Crystal  Space group  System  Method  Remark  Transition level above valence band (+1/0) [eV]
monoclinic Tb3Tl3Cd2Hg2Te10  No. 9  tellurium interstitial  ML-DD-RSH-CAM  further charges may be stable; 4f levels left out  0.39
Hg2CdZnS4  I-42m  Ag on Zn's site  ML-HSE06  further charges may be stable  0.12
orthorhombic LaLuO3 (lanthanum lutetium oxide)  No. 62  zirconium-on-lanthanum substitution  ML-HSE06  further charges may be stable  4.93
rhombohedral Li4Ca3O5  No. 166  calcium monovacancy  ML-HSE06  further charges may be stable  0.42